Read every value below as a machine-learned estimate of what the stated method would give, not as a calculation or measurement. Some random noise has been added.

If you need the bulk-to-interface segregation energy for interstitial Cu at the interface that Si(001) forms with Pd (remark: an idealized interface), estimated r2SCAN gives about -1.5 eV.
The binding energy (neutral pair relative to its separate neutral parts, positive if bound) obtained with estimated HSE06 for Fe on the Al sublattice and Bi substituting for O side by side in θ-Al2O3 is 2.0 eV.
The estimated HSE06 result for the defect-defect binding energy of one Hf atom in place of a host Al atom in the first coordination shell of one Cr atom in an interstitial position in Al2O3 (R-3c) (remark: all defects neutral) is 0.72 eV.
We consider the 1NN complex of Ca on the Si sublattice with the Cl_i defect in Si (Fd-3m) (remark: all defects neutral), for which the estimated HSE06 defect-defect binding energy is 2.3 eV.
The defect-pair binding energy (all species neutral, positive for attraction) that estimated HSE06 assigns to Cl substituting for O paired with La substituting for Sc at nearest-neighbour distance in Sc2O3 is about 1.1 eV.
System: Be on the Ge sublattice with the V_Ge defect as its nearest neighbour in SiGe, ordered as zinc blende (the real alloy is random); functional: estimated HSE06; binding energy (cost of moving the two defects far apart, all species neutral): 0.2 eV.
